Surrogate-model predictions

1. cubic DyH2(111) on hexagonal Tl(0001): ML-r2SCAN+rVV10 W_sep 1.1 J m⁻²
2. tetragonal PdHg(110) on rhombohedral Bi2Te3(0001): ML-r2SCAN+rVV10 (remark: this method failed a lab check: work of separation) W_sep 0.8 J m⁻²
3. cubic YPt2(110) on cubic PtIn2(110): ML-r2SCAN+rVV10 W_sep 2.4 J m⁻²
4. orthorhombic ZrGe2(001) on cubic TbMg(100): ML-r2SCAN+rVV10 W_sep 2.5 J m⁻²